Learned estimates of DFT results for real and hypothetical materials (not calculations)

Cd₂GeSiP₄ (I4̄, no. 82), substitutional Al impurity at the Ge site (Al_Ge), in the growth regime where the defect forms most readily by ML-r2SCAN with HSE06 band edges (remark: further charges may be stable) -> formation energy (E_F = E_g/2) 0.00 eV
film of hexagonal NiSb (0001) on cubic AgSbF₆ (100) by ML-r2SCAN+rVV10 (remark: this method failed a lab check) -> separation work 1.20 J m⁻²
PbNb₂O₆ (lead metaniobate) (C2/m, no. 12), Pb self-interstitial (Pbᵢ) by ML-DD-RSH-CAM (remark: further charges may be stable) -> donor level (1+/0) above E_v 3.61 eV
1L-MoTe₂ on a ZrN (100) electrode by ML-r2SCAN+rVV10 -> unrelaxed work of separation W_sep 1.23 J m⁻²